formula & symmetry & theory & result \\
\hline
BaCd2Zn2Se5 & P-4m2 & ML-r2SCAN and r2SCAN+rVV10 & optical permittivity ε_opt 6.32 \\
monoclinic Ba₂AlSe₄ & P2₁/c, no. 14 & ML-r2SCAN and r2SCAN+rVV10 & optical permittivity ε_opt 5.48 \\
rhombohedral BiSrO₃ & R3, no. 146 & ML-r2SCAN & electronic part of the relative permittivity at the r²SCAN level 4.50 \\
triclinic Mn₂B₂Se₃S₂ & P1̄, no. 2 & ML-r2SCANh & optical permittivity ε_opt 6.01 \\
monoclinic ThMgCdSiN₄ & P2₁, no. 4 & ML-r2SCAN & electronic part of the relative permittivity at the r²SCAN level 6.04 \\
monoclinic TiMnIn₂Si₂O₁₀ & P2₁/m, no. 11 & ML-r2SCAN & optical permittivity ε_opt 3.78 \\
Ca2ZrF8 & I-42m & ML-r2SCAN & optical permittivity ε_opt 2.32 \\
orthorhombic NiVO₃ & Imm2, no. 44 & ML-HSE06 & optical permittivity ε_opt 5.28 \\
K4BaBr6 & Cmcm & ML-r2SCAN and r2SCAN+rVV10 & optical permittivity ε_opt 2.68 \\
rhombohedral H₆PdC₄O₄ & R3̄, no. 148 & ML-HSE06 & optical permittivity ε_opt 2.63 \\
monoclinic Fr₂LaThZr₃F₂₁ & P2₁, no. 4 & ML-r2SCAN & electronic part of the relative permittivity at the r²SCAN level 2.30 \\
tetragonal SnSeO₄ & I4₁/amd, no. 141 & ML-HSE06 & optical permittivity ε_opt 3.79 \\
monoclinic Hf₂TiO₆ & C2/m, no. 12 & ML-r2SCAN & optical permittivity ε_opt 4.84 \\
trigonal BiScTeO₆ & P312, no. 149 & ML-r2SCAN & optical permittivity ε_opt 4.75 \\
monoclinic Ba₄Ca₃PuAl₂N₉ & Pm, no. 6 & ML-HSE06 & optical permittivity ε_opt 5.94 \\
tetragonal YAl₂Ag₂BiSe₂S₄ & I4̄2m, no. 121 & ML-r2SCAN & electronic part of the relative permittivity at the r²SCAN level 7.62 \\
monoclinic KNbO₅ & P2₁/c, no. 14 & ML-HSE06, on the structure from r2SCANh & ε∞ (HSE06) 2.90 \\
monoclinic AgBi₂InO₅ & C2/m, no. 12 & ML-r2SCAN & optical permittivity ε_opt 5.55 \\
orthorhombic potassium uranate (K₂UO₄) & Pbam, no. 55 & ML-r2SCAN & optical permittivity ε_opt 3.48 \\
Cs2UO4 & I4/mmm & ML-r2SCAN & optical permittivity ε_opt 3.74 \\
tetragonal PbSiTeS & P4̄2₁m, no. 113 & ML-r2SCAN & electronic part of the relative permittivity at the r²SCAN level 14.4 \\
rhombohedral CdIn₂ZrO₆ & R3, no. 146 & ML-HSE06 & optical permittivity ε_opt 4.19 \\
monoclinic Ba₂Sr₄Zr₃Ti₃O₁₈ & P2, no. 3 & ML-HSE06 & optical permittivity ε_opt 4.54 \\
monoclinic Sc₂Mn₂Ge₃Se₃O₂₀ & Pm, no. 6 & ML-r2SCANh & optical permittivity ε_opt 3.45 \\